These calculated values have been blurred a little, so none is exact

Q: What does approximate HSE06 give for an oxygen–aluminum defect pair (O_C–Al_Si) in 3C-silicon carbide [F-43m]?
A: The E_b (n-type limit, E_F = E_c, positive = bound) is 1.29 eV.

Task: estimate the approximate HSE06 result for K on Sn's site next to a vacancy of Sn in α-SnO [P4/nmm].
Answer: E_b (n-type limit, E_F = E_c, positive = bound) -0.29 eV

Task: estimate the approximate HSE06 result for a hydrogen–silicon defect pair (H_i–Si_As) in zinc-blende gallium(III) arsenide [F-43m].
Answer: E_b (neutral pair from neutral constituents, positive = bound) 2.06 eV

Q: What does approximate HSE06 give for Ge on Si's site next to Mg on Si's site in alpha-quartz SiO2 [P3221]?
A: The E_b (Ge_Si^× + Mg_Si′ ⇌ (Ge_Si-Mg_Si)′, positive = bound) is -0.15 eV.

Q: What does approximate HSE06 give for a vacancy of Ca next to interstitial H in CaF2 [Fm-3m] (remark: the host may rearrange around v_Ca–H_i(+1); the host may rearrange around v_Ca(0))?
A: The E_b (V_Ca^× + H_i^• ⇌ (V_Ca-H_i)^•, positive = bound) is 1.06 eV.

Task: estimate the approximate HSE06 result for Cd on Ga's site next to Si on Ga's site in wurtzite GaN [P63mc].
Answer: E_b (neutral pair from neutral constituents, positive = bound) 3.66 eV

Task: estimate the approximate HSE06 result for a fluorine–aluminum defect pair (F_O–Al_Mg) in B1 magnesia.
Answer: E_b (Al_Mg^• + F_O^• ⇌ (Al_Mg-F_O)^••, positive = bound) -0.67 eV

Task: estimate the approximate HSE06 result for S on Si's site next to interstitial O in diamond cubic Si [Fd-3m].
Answer: E_b (S_Si^• + O_i^× ⇌ (S_Si-O_i)^•, positive = bound) 0.39 eV

Task: estimate the approximate HSE06 result for a vacancy–rhenium defect pair (V_W–Re_W) in 2H-tungsten diselenide (remark: the donor level of Re_W is probably too deep).
Answer: E_b (Re_W^× + V_W′′ ⇌ (Re_W-V_W)′′, positive = bound) 1.44 eV

Task: estimate the approximate HSE06 result for S on O's site next to S on O's site in monoclinic HfO2 [P21/c] (remark: the host may rearrange around S_O–S_O(+8); S_O–S_O(+8) may not be converged; a level of S_O–S_O may be missing).
Answer: E_b (S_O^•••• + S_O^•••• ⇌ (S_O-S_O)^••••••••, positive = bound) -1.34 eV

Q: What does approximate HSE06 give for a magnesium–chlorine defect pair (Mg_Zr–Cl_O) in monoclinic zirconium oxide [P21/c]?
A: The E_b (neutral pair from neutral constituents, positive = bound) is 4.68 eV.

Q: What does approximate HSE06 give for a vacancy–aluminum defect pair (V_Ga–Al_Ga) in beta-gallia [C2/m] (remark: Al_Ga–v_Ga can rearrange into a lower defect; v_Ga can rearrange into a lower defect)?
A: The E_b (Al_Ga^× + V_Ga′′′ ⇌ (Al_Ga-V_Ga)′′′, positive = bound) is -0.21 eV.

Task: estimate the approximate HSE06 result for a fluorine–carbon defect pair (F_O–C_O) in α-aluminium oxide [R-3c].
Answer: E_b (C_O′′ + F_O′ ⇌ (C_O-F_O)′′′, positive = bound) 0.97 eV

Task: estimate the approximate HSE06 result for Hf on La's site next to Si on La's site in hexagonal La2O3 [P-3m1] (remark: the host may rearrange around Hf_La–Si_La(0)).
Answer: E_b (Hf_La^• + Si_La′ ⇌ (Hf_La-Si_La)^×, positive = bound) 0.69 eV

Task: estimate the approximate HSE06 result for a vacancy–tungsten defect pair (V_Ga–W_In) in InGaZnO4 (IGZO) [P2/m] (an ordered alloy) (remark: W_In–v_Ga can rearrange into a lower defect; W_In(+3) may not be converged; v_Ga(-1) can rearrange into a lower defect; v_Ga can rearrange into a lower defect).
Answer: E_b (W_In^••• + V_Ga′ ⇌ (W_In-V_Ga)^••, positive = bound) 1.29 eV

Q: What does approximate HSE06 give for a titanium–silicon defect pair (Ti_Si–Si_N) in beta-silicon nitride?
A: The E_b (Si_N^• + Ti_Si^× ⇌ (Si_N-Ti_Si)^•, positive = bound) is 0.32 eV.